Surrogate-model predictions

orthorhombic Ag₂SO₄(001) covered by orthorhombic Cu₂ZnSiS₄(110) | ML-predicted r²SCAN+rVV10 | work of separation per unit area 0.65 J m⁻²
cubic Rb₂PtCl₆(100) covered by hexagonal CuI(112̄0) | ML-predicted r²SCAN+rVV10 | work of separation per unit area 0.18 J m⁻²
tetragonal HgCdTe₂(001) [zincblende (100)] covered by tetragonal Ta₄N₅(001) | ML-predicted r²SCAN+rVV10 (remark: this method failed a lab check: work of separation) | work of separation per unit area 1.05 J m⁻²
rhombohedral MgPSe₃(0001) covered by cubic Li₂O(111) | ML-predicted r²SCAN+rVV10 | work of separation per unit area 0.33 J m⁻²